This document contains no calculations or measurements, only machine-learned estimates of what each named method would give. Some random noise has been added.

The ML-estimated DFT (r2SCAN) number for the best-site segregation energy (interface minus semiconductor interior) of the CuAl (relaxed from COD 9017528)/Si(111) interface with substitutional Sn (remark: an idealized interface) is -0.3 eV.
System: Ag(001) on TaSi₂(0001) with 2/3 ML of S where the two meet (remark: not checked against measurements); functional: ML-estimated DFT (r2SCAN); work of adhesion (energy per area to part the interface into relaxed surfaces, leaving the impurity where the energy is lower): about 0.79 J/m^2.
Checked the ML-estimated DFT (r2SCAN) segregation energy (final minus initial energy as the dopant leaves the semiconductor interior for the best interface site) for Te at a site normally held by Si where V₃Ir (relaxed from COD 1523683) meets Si(001) (remark: an idealized interface) and got -2.8 eV.
For reference, the ML-estimated hybrid DFT (HSE06) E_bind (> 0 is attractive) for neutral pair from neutral constituents for a defect pair of a substitutional Re impurity and a substitutional Re impurity in diamond cubic Si (No. 227) is 1.3 eV.
With the ML-estimated DFT (r2SCAN) functional, the segregation energy (best interface site versus semiconductor bulk, negative values favour pile-up) for the Cr interstitial located at the Si(001)/RhSi boundary (remark: an idealized interface) works out to -1.96 eV.
Note on one S atom in an interstitial position at the boundary between SiGe(001) and a film of Hf₀.₇Al₀.₃O₁.₅₉N₀.₁₈ (remark: an idealized interface; a learned potential made the glass): segregation energy with ML-estimated DFT (r2SCAN) is -1.8 eV.
For the defect in diamond cubic silicon made by adding the O_i defect to a cluster of three Sn substituted next to a vacancy, the interstitial binding energy (relative to the existing neutral cluster and a distant neutral interstitial, positive if bound) expected from ML-estimated hybrid DFT (HSE06) is 1.3 eV.
The ML-estimated DFT (r2SCAN) functional places the interfacial work of separation (both surfaces relaxed, impurity retained by the one that binds it more strongly) for La(111) on Hf-terminated HfB₂(0001) with 9.2e14 atoms/cm² of N between them (remark: not checked against measurements) at about 3.3 J/m^2.
With ML-estimated DFT (r2SCAN), the interfacial work of separation (both surfaces relaxed, impurity retained by the one that binds it more strongly) for CuZn(110) on Ni₂Si(210) with Mn at an areal density of 12.1 nm^-2 trapped beneath the film (remark: not checked against measurements) is 3.1 J/m^2.
Turning to the Hf(Ge)-Ta(i) associate in zinc-blende Si0.5Ge0.5 (long-range-ordered alloy), the ML-estimated hybrid DFT (HSE06) pair binding energy (neutral pair from neutral constituents, > 0 is attractive) amounts to about 1.52 eV.
Method: ML-estimated DFT (r2SCAN); property: segregation energy per dopant atom; structure: interstitial Au at an interface site in the Li/SiGe(001) stack (remark: an idealized interface); value: -4.03 eV.
The table lists the ML-estimated hybrid DFT (HSE06) binding energy of the complex (neutral pair from neutral constituents, positive = bound) for a defect pair of a S atom occupying an As lattice site and a Sb atom occupying a Ga lattice site (S_As–Sb_Ga) in CuAu-I ordered In₀.₅Ga₀.₅As (P4̄m2, ordered alloy structure) as 0.9 eV.
Turning to Ag on Si's site next to Ba on Zr's site in ZrSiO4 (I41/amd), the ML-estimated hybrid DFT (HSE06) pair binding energy for neutral defects (> 0 is attractive) amounts to about -0.36 eV.
The table lists the ML-estimated DFT (r2SCAN) segregation energy for a substitutional Sb atom at the plane of contact between Er₅Si₃ and Si(001) (remark: an idealized interface) as about -1.2 eV.
Q: What is the ML-estimated hybrid DFT (HSE06) E<sub>b</sub> (energy cost of separating the pair) for neutral pair from neutral constituents for a vacancy of Zn next to interstitial Fe in zinc-blende ZnSe (F-43m)? A: 4.4 eV.
For a system consisting of a tungsten–molybdenum defect pair (Wᵢ–Mo_Ge) in α-Ge, the ML-estimated hybrid DFT (HSE06) association energy (positive if bound) for neutral defects is about 2.2 eV.
The table lists the ML-estimated hybrid DFT (HSE06) binding energy (positive if they attract) (between neutral defects) for a magnesium–molybdenum defect pair (Mg_Si–Mo_i) in diamond cubic Si as 2.44 eV.
With ML-estimated hybrid DFT (HSE06), the binding energy (positive if they attract) (between neutral defects) for a complex of the Zn self-interstitial and S-site As in zinc-blende ZnS is 3.6 eV.
